Machine-learning estimates for real and hypothetical materials

Compound; Space group; Method; Result
GaMnLa; P3̄, No. 147; ML-r²SCAN; reflectance at a wavelength of 550 nm 54.7 %
N₁₀H₆F₂O₂; P1̄, No. 2; ML-r²SCAN+rVV10; incompressibility K 21 GPa
Sr4Re2O9(BO3); Cm; ML-r²SCAN; n-type DOS effective mass 4.6 m_e
InTa₄N₃; P6̄m2, No. 187; ML-r²SCAN; density of states at the Fermi level 0.388 per eV per atom